GdNbSb2S2O5 (C2/c) by ML-r²SCANh (remark: without LO-TO splitting) -> highest zone-center phonon 808 cm⁻¹
amorphous Co69Si31 at 2.266 g/cm³ by ML-r²SCAN+rVV10 (remark: a learned potential made the glass) -> Young's modulus 199 GPa
amorphous C42B58 at 1.373 g/cm³ by ML-r²SCAN+rVV10 (remark: a learned potential made the glass) -> formation energy 0.41 eV/atom
junction between Hg0.1875Mg0.8125S0.4375Se0.1875Te0.375 and CdS1−xTex (x = 0.3125) on a (001) InP substrate by ML-HSE06 + SOC (remark: this method failed a lab check) -> hole barrier from the first layer into the second -0.22 eV
TmLa5N6 (C2/m), (111) surface, from the bulk band edges by ML-r²SCAN (remark: 4f levels left out) -> ionization energy 2.63 eV
amorphous Ga57In32Al7Zn4 oxide by ML-r²SCAN (remark: a learned potential made the glass) -> static dielectric constant 12.8
rhombohedral ScIn3O6 (R-3, No. 148), one scandium and one indium atom with their lattice sites swapped, charge: 0 by ML-r²SCAN -> energy to exchange two nearby atoms 0.20 eV
MgCoSb6 (Pn-3) by ML-r²SCAN+rVV10 -> plasma frequency 2.41 eV
YIr2 on AlGaSb2(001) by ML-r²SCAN -> interface energy 0.49 J/m²
junction between InP and InxGa1−xSb (x = 0.3125) on a (110) GaSb substrate by ML-HSE06 + SOC (remark: this method failed a lab check) -> electron barrier from the first layer into the second 0.60 eV
face-centered tetragonal indium, isolated P solute atom by ML-r²SCAN -> heat of solution from its element 0.86 eV
a-HfO2/crystalline Ir3V interface, interfacial oxygen 7 nm⁻² by ML-r²SCAN (remark: a learned potential made the glass; this method failed a lab check) -> effective work function 5.63 eV